CdSe/Hg0.625Mg0.375Se0.5Te0.5 on Zn0.75Mg0.25Te(110) | ML-HSE06 + SOC (remark: this method failed a lab check) | conduction band offset (Hg$_{0.625}$Mg$_{0.375}$Se$_{0.5}$Te$_{0.5}$ relative to CdSe): 0.0 eV
In$_{0.5}$Al$_{0.375}$Ga$_{0.125}$As$_{0.4375}$Sb$_{0.5625}$/In$_{0.1875}$Al$_{0.0625}$Ga$_{0.75}$Sb on a (001) AlAs$_{0.25}$Sb$_{0.75}$ substrate | ML-HSE06 + SOC (remark: this method failed a lab check) | conduction band offset (In$_{0.1875}$Al$_{0.0625}$Ga$_{0.75}$Sb relative to In$_{0.5}$Al$_{0.375}$Ga$_{0.125}$As$_{0.4375}$Sb$_{0.5625}$): 0.1 eV